We used a machine-learned model to estimate what the named method would give for every value below; these are not calculations or measurements. Some random noise has been added.

Within the surrogate r²SCAN approximation, the dopant segregation energy for As on a host lattice site placed at the YGe (CrB type)-on-SiGe(100) interface (remark: an idealized interface) takes the value about -1.65 eV.
Using surrogate HSE, we find that the binding energy (positive means attraction) for neutral defects for a Ca dopant on a Ga site neighboring a Na dopant on a Ga site in monoclinic gallium sesquioxide is -0.5 eV.
Within the surrogate r²SCAN approximation, the best-site segregation energy for P on a host lattice site sitting between the Ca (fcc) film and the SiGe(100) surface (remark: an idealized interface) takes the value -0.3 eV.
Method: surrogate r²SCAN; property: relaxed film-substrate work of separation; structure: the Pb(001)/RhSi(110) (FeSi structure) junction incorporating 3.2 P atoms per square nanometre (remark: not checked against measurements); value: 0.4 J m-2.
The trap binding energy (last interstitial only, all species neutral, positive if trapped) that surrogate HSE assigns to the dopant-decorated vacancy ZnV in diamond cubic Si with the Mn interstitial attached is about 2.9 eV.
Surrogate HSE predicts the binding energy (positive if they attract) (between neutral defects) for the copper–zinc complex (Cu_C–Zn_C) in C (carbon) (#227) to be about 2.0 eV.
For a Fe–Ni defect pair (Fe_Si–Ni_i) in 4H-SiC, the association energy (positive if bound) for neutral defects at the surrogate HSE level of theory is 3.1 eV.
Entry for the P_Ge-Ta_Ge complex in zinc blende SiGe (ordered alloy): surrogate HSE binding energy (positive if they attract) (between neutral defects) = 0.5 eV.
At the surrogate r²SCAN level, the interface segregation energy (lowest-energy interface site minus semiconductor bulk site) for an extra O atom between lattice sites at the interface that Si(100) forms with a-Zr₀.₉Y₀.₁O₁.₉₅ (remark: an idealized interface; a learned potential made the glass) is -1.8 eV.
The surrogate HSE number for the binding energy (positive if they attract) (between neutral defects) of the H-C pair (H_O–C_i) in α-tin(II) oxide (P4/nmm) is about 1.8 eV.
When the V_Zr–C_Zr complex in tetragonal ZrSiO4 (#141) is treated with surrogate HSE, the binding energy (positive if they attract) (between neutral defects) is 1.7 eV.
The trap binding energy (last interstitial only, all species neutral, positive if trapped) for one Co atom in an interstitial position held at a complex of one vacancy and two Zn on adjoining lattice sites in α-Ge, according to surrogate HSE, is 2.5 eV.
